Properties predicted by machine learning (not first-principles results).

We ran ML-r2SCAN+rVV10 on a Re(0001) coating on rock salt-structured VN(001) (remark: this method failed a lab check) and found that its ideal work of separation is 2.73 J/m2.
When Bi(0001) on Sc2O3(110) (bixbyite structure) is calculated with ML-r2SCAN+rVV10 (remark: this method failed a lab check), the ideal work of separation is 0.42 J/m2.
When a Sb(0001) coating on C-ended tungsten carbide-structured MoC(0001) is calculated with ML-r2SCAN+rVV10 (remark: this method failed a lab check), the ideal work of separation is 1.80 J/m2.
We ran ML-r2SCAN+rVV10 on an Al$_3$Sc(111) coating on rock salt-structured SrO(110) (remark: this method failed a lab check) and found that its ideal work of separation is 1.54 J/m2.
We ran ML-r2SCAN+rVV10 on a Cu(001) coating on S-ended 211 MAX-structured Ti$_2$SC(0001) (remark: this method failed a lab check) and found that its ideal work of separation is 2.08 J/m2.
When Ni(001) on NbSi2(11−21) (C40 structure) is calculated with ML-r2SCAN+rVV10 (remark: this method failed a lab check), the ideal work of separation is 4.55 J/m2.
When an Ag(001) coating on BN(110) (zinc blende type) is calculated with ML-r2SCAN+rVV10 (remark: this method failed a lab check), the ideal work of separation is 0.65 J/m2.
When an Ir(111) coating on Hf-ended orthorhombic perovskite-structured SrHfO$_3$(010) is calculated with ML-r2SCAN+rVV10 (remark: this method failed a lab check), the ideal work of separation is 1.56 J/m2.
When a La(111) coating on M′-fergusonite-structured YTaO$_4$(010) is calculated with ML-r2SCAN+rVV10 (remark: this method failed a lab check), the ideal work of separation is 1.29 J/m2.
When a TiAl(101) coating on rock salt-structured KBr(001) is calculated with ML-r2SCAN+rVV10 (remark: this method failed a lab check), the ideal work of separation is 0.38 J/m2.
When a NiAl(110) coating on WC-ended ζ-Fe2N-structured W$_2$C(110) is calculated with ML-r2SCAN+rVV10 (remark: this method failed a lab check), the ideal work of separation is 3.54 J/m2.
When a Be(0001) coating on BN(0001) (layered boron nitride type) is calculated with ML-r2SCAN+rVV10 (remark: this method failed a lab check), the ideal work of separation is 0.27 J/m2.
We ran ML-r2SCAN+rVV10 on a Na(110) coating on C40-structured VSi$_2$(0001) (remark: this method failed a lab check) and found that its ideal work of separation is 1.08 J/m2.
When a Rh(001) coating on B-ended aluminium diboride-structured HfB$_2$(0001) is calculated with ML-r2SCAN+rVV10 (remark: this method failed a lab check), the ideal work of separation is 5.68 J/m2.
We ran ML-r2SCAN+rVV10 on a Ru(0001) coating on ThH2-structured Pt$_2$Si(112) (remark: this method failed a lab check) and found that its ideal work of separation is 4.04 J/m2.
We ran ML-r2SCAN+rVV10 on Cu(001) on TiSi(110) (FeB structure) (remark: this method failed a lab check) and found that its ideal work of separation is 2.92 J/m2.
We ran ML-r2SCAN+rVV10 on an Al$_3$Sc(111) coating on rock salt-structured MgO(001) (remark: this method failed a lab check) and found that its ideal work of separation is 0.63 J/m2.
We ran ML-r2SCAN+rVV10 on Pd(111) on CaTiO3(001) (orthorhombic perovskite structure) (remark: this method failed a lab check) and found that its ideal work of separation is 1.13 J/m2.
We ran ML-r2SCAN+rVV10 on a Pd(001) coating on Zr-ended 211 MAX-structured Zr$_2$SnC(0001) (remark: this method failed a lab check) and found that its ideal work of separation is 5.51 J/m2.
We ran ML-r2SCAN+rVV10 on a Cd(0001) coating on B-ended aluminium diboride-structured TaB$_2$(0001) (remark: this method failed a lab check) and found that its ideal work of separation is 1.45 J/m2.
We ran ML-r2SCAN+rVV10 on Os(0001) on Ca-ended CaSnO3(010) (orthorhombic perovskite structure) (remark: this method failed a lab check) and found that its ideal work of separation is 1.13 J/m2.
When an Al$_3$Sc(111) coating on TiSi$_2$(010) (C54 type) is calculated with ML-r2SCAN+rVV10 (remark: this method failed a lab check), the ideal work of separation is 2.53 J/m2.
We ran ML-r2SCAN+rVV10 on a Zr(0001) coating on ilmenite-structured MgTiO$_3$(0001) (remark: this method failed a lab check) and found that its ideal work of separation is 2.41 J/m2.
We ran ML-r2SCAN+rVV10 on a TiN(001) coating on berlinite-structured GaPO$_4$(01$\bar{1}$2) (remark: this method failed a lab check) and found that its ideal work of separation is 1.22 J/m2.